{"formula": "Ce₂Zn₃As₄P₇", "sg": "I4/mmm", "xc": "ML-r2SCAN", "heat of formation [eV per atom]": -0.52}